Rough figures, taken from calculations and perturbed at random

Calculations on Ca on Zr's site next to Cl on O's site in monoclinic ZrO2 [P21/c] with approximate HSE06 (remark: the host may rearrange around Ca_Zr–Cl_O(+3); Ca_Zr–Cl_O(+3) may not be converged; the host may rearrange around Ca_Zr–Cl_O(+2); a lower state of Ca_Zr–Cl_O(+2) may be missing) yield an ε(2+/3+) − Ev of 0.4 eV.